Estimated by a model fitted to DFT

According to estimated HSE06, interstitial Co next to interstitial Cr in β-Ga2O3 has a pair binding energy at total charge +1 of 0.41 eV.

At the surrogate HSE06 level, a complex of substitutional Sc on the Ga sublattice and an O interstitial in wurtzite GaN shows a binding energy of the complex formed via Sc_Ga(0) + O_i(+1) → Sc_Ga–O_i(+1) of 0.5 eV.

According to ML-HSE06, migration of interstitial carbon in Al2O3 in C2/m (θ-phase, charge +2) has a kinetic barrier to long-range diffusion of 1.43 eV.

At the ML-predicted HSE06 level, Nb migration by the interstitial mechanism in ZnO in P63mc (wurtzite, charge +5) shows a migration enthalpy of 1.64 eV.

At the ML-estimated HSE06 level, Cl on O's site next to Lu on Zr's site in zircon, ZrSiO4 (remark: shallow levels aren't counted) shows a transition level for 0/-2 relative to the VBM of 5.97 eV.

According to ML-HSE06, gallium on the germanium site next to an iron atom at an interstitial site in rutile GeO2 has a binding energy for Ga_Ge(-1) + Fe_i(+2) → Ga_Ge–Fe_i(+1) of 1.14 eV.

According to surrogate HSE06, the nearest-neighbour configuration of the Mg_Si substitutional defect and an extra Cu atom between lattice sites in alpha-quartz SiO2 in P3221 has a complex binding energy, Mg_Si(0) + Cu_i(+1) → Mg_Si–Cu_i(+1) of 2.98 eV.

At the ML-predicted HSE06 level, substitutional F on the O site and a single Fe atom replacing Be on neighbouring sites in wurtzite BeO shows an association energy for F_O(+1) + Fe_Be(0) → F_O–Fe_Be(+1) of 0.4 eV.

At the ML-HSE06 level, substitutional oxygen on the nitrogen sublattice beside substitutional manganese on the silicon sublattice in β-Si3N4 shows a binding energy of the pair in charge state -1 of 2.41 eV.

At the estimated HSE06 level, the Lu interstitial with charge +1 in AlAs in F-43m (zinc-blende) shows a migration energy of 1.75 eV.

At the estimated r2SCAN level, migration of interstitial Fe in WSe2 in P63/mmc (bulk 2H, charge +3) shows a long-range migration barrier of 1.16 eV.

According to ML-r2SCAN, Pt migration by the interstitial mechanism in LiTaO3 in R3c (rhombohedral, charge +2) has a migration barrier of 2.22 eV.

At the ML-HSE06 level, the O monovacancy as a nearest neighbour of one Se atom in place of a host O atom in polar orthorhombic HfO2 (remark: shallow levels aren't counted) shows a +8/+6 thermodynamic level (from VBM) of 0.25 eV.

According to estimated HSE06, Sr on Cu's site next to interstitial H in Cu2O in Pn-3m (remark: shallow levels aren't counted) has a +2/+1 thermodynamic level below the CBM of 1.66 eV.

At the ML-HSE06 level, a copper interstitial paired with an O_i interstitial in silicon shows a neutral binding energy of 0.24 eV.

According to ML-estimated r2SCAN, Cd_Mo + V_Mo complex in Mo (bcc) has a hopping barrier for long-range diffusion of 1.56 eV.

According to ML-HSE06, the Ti_Mg-Cu_i pair in B1 MgO has a reaction energy gain for Ti_Mg(+2) + Cu_i(+2) → Ti_Mg–Cu_i(+4) of -1.46 eV.

According to surrogate HSE06, Ca on Zn's site next to Nb on Zn's site in zinc-blende ZnSe (remark: shallow levels aren't counted) has a (+1/0) level measured from the valence band maximum of 1.95 eV.

At the estimated HSE06 level, a vacancy of Te next to a vacancy of Zn in zinc-blende ZnTe (remark: shallow levels aren't counted) shows a ε(0/-2) referenced to the valence band edge of 1.61 eV.

At the estimated HSE06 level, the 1NN complex of substitutional Mn on the Ga site with one Al atom in place of a host Ga atom in crystalline InGaZnO4, with Ga and Zn ordered in rows shows a binding energy for E_F pinned at mid-gap of 0.05 eV.

At the estimated HSE06 level, Ga on Zr's site next to interstitial Be in monoclinic ZrO2 shows a complex binding energy with E_F at the conduction band's bottom of 0.62 eV.

At the ML-predicted r2SCAN level, the -2 state of substitutional C on the Ga sublattice diffusing with a Ga vacancy in GaP (zinc-blende) shows a migration barrier of 2.85 eV.

According to ML-HSE06, F substituting for N and interstitial Na on neighbouring sites in sinoite (Si2N2O) (remark: shallow levels aren't counted) has a transition level for +3/+1 relative to the VBM of 1.96 eV.

According to ML-HSE06, the +3 state of diffusing W interstitials in MoS2 in P63/mmc (bulk 2H) has a kinetic barrier to long-range diffusion of 1.58 eV.